* BaK4F6 (R-3c): ML-r2SCAN effective hole mass 16.3 m_e
* CoSb4Se7 (C2/m): ML-r2SCAN+rVV10 effective hole mass 0.52 m_e
* InAl2Sb3 (P63mc): an ML model of a calculation of effective masses (r2SCAN on HSE06's structure, without spin-orbit coupling) avg. m_h* 0.37 m_e
* CaZn4Te4O12I2 (C2/c): ML-r2SCAN+U+rVV10 effective hole mass 3.6 m_e